# A fitted model's guesses for real and hypothetical materials

Calculations on CaTe (P63/m) (at 300 K) with ML-r²SCAN+rVV10 yield an isotopically pure lattice thermal conductivity of 1.47 W/(m K).
Calculations on FrHBrCl (Pm, #6) (at 300 K) with ML-r²SCAN+rVV10 yield an isotopically pure lattice thermal conductivity of 0.44 W/(m K).